compound, space group, theory, result
Mn4 Pt15 Ta1, P4/mmm, ML-r2SCAN, ħω_p 3.98 eV
Ag4 Au28 Ca1 La7 Rh16, R3m, ML-r2SCAN, ħω_p 2.66 eV
Au1 Ca8 Sc2, C2/m, ML-r2SCAN, ħω_p 1.79 eV
Ag6 Ga26 In1 Mg1 Zn9, C2/m, ML-r2SCAN, ħω_p 5.03 eV
Mn1 P1 Y4, C2/c, ML-r2SCAN, ħω_p 1.46 eV
Ir2 Sc1 Zn2, C2, "ML-r2SCAN, from the Fermi surface", average plasma frequency 3.33 eV
Al3 Ta2 V2 Zn1, Cmmm, ML-r2SCAN, ħω_p 3.34 eV
In5 Si2, P6_3cm, ML-r2SCAN, ħω_p 5.24 eV
Pd1 Sc3, Cmcm, ML-r2SCAN+rVV10, ħω_p 2.12 eV
Hf1 Mn9 Sn2, P4/mmm, ML-r2SCAN, ħω_p 2.56 eV
Al1 Ga1 Sn6 Te6, Pm-3, ML-r2SCAN, ħω_p 1.21 eV
Bi1 Mg1 Se3 Y3, Cm, ML-r2SCAN+rVV10, ħω_p 2.47 eV
La2Co2SiC, Immm, ML-r2SCAN, ħω_p 2.23 eV
Mo2 N3, Cm, ML-r2SCAN, ħω_p 0.87 eV
Cd3 Ir2 Mg3 Ru1, R3m, ML-r2SCAN, ħω_p 4.04 eV
Cu3 La3 Os2 Rh1, P-62m, ML-r2SCAN, ħω_p 2.95 eV
In6 Pt1 Sr1, P-6m2, ML-r2SCAN+rVV10, ħω_p 4.69 eV
Pd1 Pt2 S3 Y3 Zr6, Cm, ML-r2SCAN+rVV10, ħω_p 2.43 eV
BaZrPtBi2, P4/nmm, ML-r2SCAN, ħω_p 3.07 eV
Ga8Au2Ge3Te3, Pmna, ML-r2SCAN, ħω_p 1.72 eV
Nb2 Pt2 S5 Sb2 Te5, I-4, ML-r2SCAN, ħω_p 0.98 eV
Al4 La6 Pd3 Ru1 Y4, P4/mmm, ML-r2SCAN, ħω_p 2.57 eV
Ca1 Sr1 Zn2, R3m, ML-r2SCAN, ħω_p 4.18 eV
N3 O2 Ti8, R-3m, ML-r2SCAN, ħω_p 2.76 eV